Within ML-r2SCAN+U, BiMn2ScO6 (space group R3) is found to have a mean acoustic wave velocity of 3.49 km/s.
Within ML-r²SCAN, COS (carbonyl sulfide) (space group R3m) is found to have a mean acoustic wave velocity of 1.76 km/s.
Within ML-r²SCAN, Ir4RbSb12 (space group Im-3) is found to have a mean acoustic wave velocity of 2.77 km/s.
GaIrMgNb (space group I-4m2) was studied in ML-r²SCAN, where its mean acoustic wave velocity equals 2.50 km/s.
Within ML-r²SCAN, NaO8 (space group R-3m) is found to have a mean acoustic wave velocity of 2.39 km/s.
Fe6V4LuO18 (space group R32) was studied in ML-r2SCAN+U, where its mean acoustic wave velocity equals 3.91 km/s.
Within ML-r2SCAN+rVV10, AlO8 (space group R-3m) is found to have a mean acoustic wave velocity of 2.96 km/s.
Within ML-r²SCAN, Mg3Cr2Si3Pt4Rh5 (space group Pmmm) is found to have a mean acoustic wave velocity of 3.16 km/s.
PdLaTe (space group P-6m2) was studied in ML-r²SCAN, where its mean acoustic wave velocity equals 2.01 km/s.
Hf5C3Te (space group P-62m) was studied in ML-r²SCAN, where its mean acoustic wave velocity equals 3.34 km/s.
Within ML-r²SCAN, SeRh3Au2 (space group P-3m1) is found to have a mean acoustic wave velocity of 2.00 km/s.
BiAg3F6 (space group C2/m) was studied in ML-r²SCAN, where its mean acoustic wave velocity equals 1.25 km/s.
PrPt2 (space group Fd-3m) was studied in ML-r²SCAN, where its mean acoustic wave velocity equals 2.43 km/s.
Ca(PF6)2 (calcium hexafluorophosphate) (space group P-4m2) was studied in ML-r²SCAN, where its mean acoustic wave velocity equals 1.79 km/s.
Ba5As2I2O7 (space group Fdd2) was studied in ML-r2SCAN+rVV10, where its mean acoustic wave velocity equals 2.06 km/s.
SrCaSb (space group P4/nmm) was studied in ML-r2SCAN+rVV10, where its mean acoustic wave velocity equals 2.85 km/s.